Task: estimate the ML-DFT-r2SCAN result for NdAlO3 [Pnma] (temperature: 300 K).
Answer: lattice contribution to thermal conductivity in the isotopically pure limit 9 W/(m K)